Estimates, from a fitted model

For each compound: ML-estimated fundamental band gap [electronvolts]; ML-estimated modulus of rigidity [GPa]; ML-estimated polycrystalline bulk modulus [GPa]; ML-estimated high-frequency dielectric constant; ML-estimated volume per atom [Å³ per atom]
V0.96Si0.04OCl = 2.1, 25, 35.6, 3.9, 16.44
Co3Sn1.3In0.7O2 (R-3m) = 0.51, 63, 137, 16, 13.06
Sr2.94Ca0.06AlAs3 = 1.3, 27, 44.8, 8.0, 28.3
CdBr1.3Cl0.7 = 4.9, 10, 22.0, 3.7, 27.4
Sr0.95NbPb0.05NO2 (I4/mcm) = 1.9, 90, 157, 6.9, 13.23
CuBi2I2O11 = 2.2, 33, 71, 4.8, 13.74
Ce1.95Gd0.05O3 = 2.6, 51, 114, 4.2, 16.26
Nb2Co2NiO8 (P2_1/c) = 2.3, 61, 160, 4.9, 10.97
KHf3Zr6LuSe20 = 1.0, 20, 33.6, 7.9, 26.7
Dy3Mg0.5Si0.7Ge0.3S7 = 2.6, 34, 75, 6.1, 20.9
Ba2Te5TmY = 1.3, 21, 36.1, 7.0, 35.6
Ba2SnTe2Se2 = 1.3, 14, 26.4, 6.4, 35.2
Ba2LuAlO5 = 5.2, 54, 107, 3.5, 15.96
KHoSe2 = 3.2, 25, 40.4, 5.0, 28.5
Bi3GaSn2Se8 = 0.67, 20, 41.1, 16, 27.3
Ba3La(AsO4)3 = 5.0, 35, 77, 3.3, 15.79